Machine-learning estimates

- Rh2ZnCo (space group R3m): ML-DFT (r2SCAN) negative of the ratio of the real to the imaginary part of the permittivity at 633 nm 0.40